{"compound": "Sr₂Mn₆Zn₄Ga₅Cu₅", "space_group": "P3̄c1, trigonal", "method": "ML-r2SCAN, quasi-harmonic to first order", "r2SCAN-calculated average linear thermal expansivity at T = 300 K [×10⁻⁶ K⁻¹]": 17.8}
{"compound": "Ba₂Si", "space_group": "Fm3̄m, cubic", "method": "ML-r2SCAN, quasi-harmonic to first order", "r2SCAN-calculated average linear thermal expansivity at T = 300 K [×10⁻⁶ K⁻¹]": 13.6}
{"compound": "AsSi₂", "space_group": "I4₁/amd, tetragonal", "method": "ML-r2SCAN, quasi-harmonic to first order", "r2SCAN-calculated average linear thermal expansivity at T = 300 K [×10⁻⁶ K⁻¹]": 4.9}
{"compound": "Nd₆TeO₁₂", "space_group": "R3̄, rhombohedral", "method": "ML-r2SCAN, quasi-harmonic to first order", "r2SCAN-calculated average linear thermal expansivity at T = 300 K [×10⁻⁶ K⁻¹]": 7.9}
{"compound": "HfVSi", "space_group": "Pnma, orthorhombic", "method": "ML-r2SCAN, quasi-harmonic to first order", "r2SCAN-calculated average linear thermal expansivity at T = 300 K [×10⁻⁶ K⁻¹]": 6.9}
{"compound": "NiO₂", "space_group": "Pnma, orthorhombic", "method": "ML-r2SCAN, quasi-harmonic to first order", "r2SCAN-calculated average linear thermal expansivity at T = 300 K [×10⁻⁶ K⁻¹]": 5.8}
{"compound": "Ba₂Mo₈RuC₂N₂", "space_group": "R3m, rhombohedral", "method": "ML-r2SCAN, quasi-harmonic to first order", "r2SCAN-calculated average linear thermal expansivity at T = 300 K [×10⁻⁶ K⁻¹]": 6.9}
{"compound": "SrLa₂Pt", "space_group": "R3m, rhombohedral", "method": "ML-r2SCAN, quasi-harmonic to first order", "r2SCAN-calculated average linear thermal expansivity at T = 300 K [×10⁻⁶ K⁻¹]": 12.7}
{"compound": "Zr4Ti4Si7Ge", "space_group": "R-3m", "method": "ML-r2SCAN, quasi-harmonic to first order", "r2SCAN-calculated average linear thermal expansivity at T = 300 K [×10⁻⁶ K⁻¹]": 8.4}
{"compound": "SrNi2", "space_group": "Fd-3m", "method": "ML-r2SCAN, quasi-harmonic to first order", "r2SCAN-calculated average linear thermal expansivity at T = 300 K [×10⁻⁶ K⁻¹]": 16.8}
{"compound": "damiaoite (PtIn₂)", "method": "ML-DFT-r2SCAN", "αV/3 at 300 K [×10⁻⁶ K⁻¹]": 12.0}
{"compound": "Li₈Th₃HfTe₁₂", "space_group": "C2, monoclinic", "method": "ML-r2SCAN, quasi-harmonic to first order", "r2SCAN-calculated average linear thermal expansivity at T = 300 K [×10⁻⁶ K⁻¹]": 22.8}
{"compound": "Na₄H₂C₁₁", "space_group": "P6̄m2, hexagonal", "method": "ML-r2SCAN+rVV10, quasi-harmonic to first order", "r2SCAN-calculated average linear thermal expansivity at T = 300 K [×10⁻⁶ K⁻¹]": 19.4}
{"compound": "Cu₂MnHfS₄", "space_group": "Pna2₁, orthorhombic", "method": "ML-r2SCAN+rVV10, quasi-harmonic to first order", "r2SCAN-calculated average linear thermal expansivity at T = 300 K [×10⁻⁶ K⁻¹]": 8.1}
{"compound": "Pb₁₅TiO₁₇", "space_group": "P4/nmm, tetragonal", "method": "ML-DFT-r2SCAN", "αV/3 at 300 K [×10⁻⁶ K⁻¹]": 11.7}
{"compound": "Mg₂TiO₄", "space_group": "Pnma, orthorhombic", "method": "ML-r2SCAN, quasi-harmonic to first order", "r2SCAN-calculated average linear thermal expansivity at T = 300 K [×10⁻⁶ K⁻¹]": 9.5}